| Formula | Space group | Case | Functional | Remark | Result |
|---|---|---|---|---|---|
| amorphous Co–Zr–N (78 at.% Co, 14 at.% Zr and 8 at.% N) | - | - | ML-DFT (r2SCAN) | a learned potential made the glass | per-atom formation energy -0.05 eV atom⁻¹ |
| Ca5Mg6 | C2/m | (0 0 1) slab | an ML model of the study of adsorption in HSE06+D4 (starting from r2SCAN's structures) | - | E_ads(O) from HSE06+D4 -2.61 eV |
| SrTm2O4 | Pnma | - | ML-DFT (r2SCAN) | without LO-TO splitting | maximum zone-center phonon frequency (no LO-TO splitting) 627 cm⁻¹ |
| amorphous Si61La26Al13 oxide | - | - | ML-r2SCAN+rVV10 | a learned potential made the glass | per-atom formation energy -3.24 eV atom⁻¹ |
| Sc3Si5/Cd2SeTe (110) Schottky contact | - | - | ML-DFT (r2SCAN) | - | interface energy -0.04 J/m² |
| HfNiPdZn | I-4m2 | - | ML-DFT (r2SCAN) | - | Drude plasma energy ħΩ_p 2.24 eV |
| Ba4Zr3PbO12 | I4mm | neutral V_O defect, O-rich | ML-DFT (r2SCAN) | - | energy of formation 2.58 eV |
| Fe6Rh5Pt | P2/m | - | ML-DFT (r2SCAN) | - | Drude plasma energy ħΩ_p 4.82 eV |
| amorphous In–Se–S (13 at.% In, 42 at.% Se and 45 at.% S) | - | - | ML-DFT (r2SCAN) | a learned potential made the glass | static relative permittivity ε_r 10.1 |
| CaCo2Cu8Ag2Pt | Cmmm | (2 0 1) slab | ML-DFT (r2SCAN) | - | E_vac − E_F 4.22 eV |
| CaMgP2Se6 (2L) | - | - | ML-r2SCAN+rVV10 | this method failed a lab check | work of separation 0.222 J/m² |
| Mg2Si (111) (Fm-3m) on SrZrN2 (10-14) (R-3m) | - | - | ML-r2SCAN+rVV10 | this method failed a lab check | work of separation 1.03 J/m² |
| zirconium | P6_3/mmc | dilute Ru impurity | ML-DFT (r2SCAN) | - | solution energy referenced to the solute's elemental chemical potential 0.43 eV |
| PdCl2 (2L) | - | - | ML-r2SCAN+rVV10 | this method failed a lab check | work of separation 0.258 J/m² |
| P3Mo2N | Cmmm | P–Mo antisite pair, charge: 0 | ML-DFT (r2SCAN) | - | formation energy of a close antisite pair 3.40 eV |
| AsSr6Se4 | F-43m | (110) surface | ML-DFT (r2SCAN) | - | surface formation energy 0.44 J/m² |
| CuGaAl | P4/nmm | (1 0 1) slab | ML-DFT (r2SCAN) | - | E_vac − E_F 4.45 eV |
| niobium(III) oxide | P6_322 | - | ML-DFT (r2SCAN) | - | estimated band-gap energy 0.21 eV |
| GaAsSb (Sb fraction 0.6875)–In0.4375Ga0.5625As0.0625P0.9375 heterointerface, pseudomorphic on Zn0.6875Cd0.3125Se(001) | - | - | ML-HSE06 with spin–orbit coupling | this method failed a lab check | CBO (In0.4375Ga0.5625As0.0625P0.9375 relative to GaAs0.3125Sb0.6875) -0.10 eV |
| Cr4O3F9 | C2 | - | ML-r2SCAN+U | - | electron effective mass m* 8.7 mₑ |
| Mn2WO6 | P2_1/c | temp. 300 K | ML-r2SCAN+U | - | lattice thermal conductivity without isotope scattering 5.4 W/m-K |
| Ta63WN64 | Fmmm | - | ML-r2SCAN, quasi-harmonic to first order | - | mean linear thermal expansion coefficient at 300 K from r2SCAN 5.3 ppm/K |
| TiSe2/ML Sb2Te3 contact | - | - | ML-r2SCAN+rVV10 | - | unrelaxed work of adhesion 0.27 J/m² |
| Cs3K3Ba4Mg2O12 | Pm | - | ML-DFT (r2SCAN) | - | E_f -1.95 eV atom⁻¹ |
| Fd-3m C(111) on P63/mmc LaSeF(0001) | - | - | ML-r2SCAN+rVV10 with HSE06 band edges | - | VBO (C relative to LaSeF) -0.62 eV |
| InAlAs (In fraction 0.625)–AlGaSb (Al fraction 0.125) heterointerface, pseudomorphic on In0.625Al0.375As(001) | - | - | ML-HSE06 with spin–orbit coupling | this method failed a lab check | VBO (In0.625Al0.375As relative to Al0.125Ga0.875Sb) -0.94 eV |
| amorphous ZrO2/crystalline ScVN2 interface | - | - | ML-DFT (r2SCAN) | a learned potential made the glass; this method failed a lab check | effective work function (EWF) 3.72 eV |
| Pt4Ni5 | I4/mmm | (3 0 1) slab | ML-DFT (r2SCAN) | - | surface formation energy 1.77 J/m² |
| NiPd16Al12 | I-43m | (4 1 1) slab | ML-DFT (r2SCAN) | - | E_vac − E_F 4.66 eV |
| CoSn2 on AlAs(001) | - | - | ML-DFT (r2SCAN) | - | interface energy 0.77 J/m² |
| Al8Zn6FeAg3 | Pmm2 | - | ML-hybrid DFT (HSE06) | - | estimated band-gap energy 0.00 eV |
| NaMoO3 | P2_1/c | - | ML-r2SCAN+U | - | estimated band-gap energy 0.53 eV |